These notes report only estimates from a machine-learned model of what the named methods would give, not calculations or measurements. Some random noise has been added.

What does estimated HSE06 give for the binding energy of monolayer WS2 containing Ga on the W sublattice and an added Ag atom on top of the layer as nearest neighbours (remark: all defects neutral)? 2.2 eV.
The estimated HSE06 functional places the vacancy-dopant cluster binding energy (amount by which the neutral cluster lies below all its isolated neutral parts) for a vacancy whose nearest neighbours include two Mg and two P in germanium at 5.2 eV.
The dopant segregation energy (positive if the dopant prefers the semiconductor interior to every interface site) for the F_i defect at the junction of Ti2Pd3 (relaxed from COD 1522188) and Si(001) (remark: an idealized interface), according to estimated r2SCAN, is -1.9 eV.
For a film of W(110) on TiC(001) (rock salt structure) with Cl at 9.5 atoms per nm² at the interface (remark: not checked against measurements), the relaxed adhesion energy (work per area to split the interface, minimized over which surface keeps the impurity) at the estimated r2SCAN level of theory is 0.2 J/m2.
In the case of the nearest-neighbour configuration of Cr on the Si sublattice and an interstitial Fe atom in SiGe, ordered as zinc blende (the real alloy is random), the binding energy (energy released when two neutral defects form a neutral pair) from estimated HSE06 is about 2.2 eV.
The estimated r2SCAN number for the film-substrate work of separation (including relaxation, with the impurity remaining on the surface where it is more stable) of the Ce(111)/delafossite-type PtCoO2(11-20) interface with C at 1.22 monolayer coverage (remark: not checked against measurements) is 1.8 J/m2.
What does estimated r2SCAN give for the relaxed work of separation (cost per unit area of detaching the film, with the impurity on the more favourable face) of Ag(001) deposited over B at a dose of 1.1e15 cm^-2 on MoB2(10-14) (rhombohedral MoB2 structure) (remark: not checked against measurements)? 1.61 J/m2.
The predicted binding energy (neutral pair relative to its separate neutral parts, positive if bound) for a vacant Ge site immediately neighbouring a single Zn atom replacing Si in SiGe, ordered as zinc blende (the real alloy is random), using estimated HSE06, is 1.0 eV.
For the pairwise binding energy of a defect pair in SiGe, ordered as zinc blende (the real alloy is random) with interstitial Nb next to Co occupying one Ge site (remark: all defects neutral), estimated HSE06 yields about 2.0 eV.
